Estimated by a model fitted to DFT

## polar orthorhombic HfO2, one Nb atom in place of a host Hf atom adjacent to Be at an interstitial site
ML-HSE06 results
remark: shallow levels aren't counted
E(-3/-4) − E_VBM: 5.75 eV

## α-Al2O3, Zr on the Al sublattice directly beside one Fe atom in place of a host Al atom
ML-HSE06 results
remark: shallow levels aren't counted
transition level above valence band (-2/-3): 7.88 eV

## Hf0.5Zr0.5O2 in hafnia's polar orthorhombic form, with Hf and Zr in alternate (001) planes, interstitial F and one Ge atom in place of a host Zr atom on neighbouring sites
ML-predicted HSE06 results
remark: shallow levels aren't counted
transition level above valence band (+2/+1): 0.51 eV

## 4H-SiC, substitutional Al on the C sublattice paired with Se substituting for C
ML-HSE06 results
remark: shallow levels aren't counted
ε(+3/+2) above the valence band maximum: 0.17 eV